Surrogate-model predictions

4H-SiC, Se_{C}–Ni_{i} center | ML-estimated DFT-HSE06 | pair binding energy (Se_{C}^2+ + Ni_{i}^0 -> (Se_{C}–Ni_{i})^2+, isolated defects minus complex): 0.15 eV
monoclinic HfO2, Cu_{Hf}–Mg_{Hf} center | estimated DFT-HSE06 | pair binding energy (Cu_{Hf}^- + Mg_{Hf}^2- -> (Cu_{Hf}–Mg_{Hf})^3-, isolated defects minus complex): 0.23 eV
alpha-Al2O3, Na_{Al}–Co_{i} center | ML-DFT-HSE06 (remark: shallow levels aren't counted) | charge-state transition level (2-/3-) referenced to the VBM: 7.85 eV
alpha-quartz SiO2, As_{Si}–Na_{i} center | ML-estimated DFT-HSE06 (remark: shallow levels aren't counted) | charge-state transition level (0/2-) referenced to the VBM: 7.19 eV
AlN, interstitial As (As_{i}) diffusion, q = +1 | ML-estimated DFT-r2SCAN | migration barrier: 1.13 eV
monoclinic ZrO2 (P21/c), Re on Zr's site next to interstitial Co | estimated DFT-HSE06 | pair binding energy (Re_{Zr}^2+ + Co_{i}^+ -> (Re_{Zr}–Co_{i})^3+, isolated defects minus complex): -0.08 eV
InGaZnO4 (P2/m), Cd on Ga's site next to Ti on Ga's site, an ordered alloy | ML-predicted DFT-HSE06 | pair binding energy (neutral pair from neutral constituents, isolated defects minus complex): 2.88 eV
Si, N_{Si}–Ni_{Si} center | estimated DFT-HSE06 | pair binding energy (EF = Ev + Eg/2, isolated defects minus complex): 1.52 eV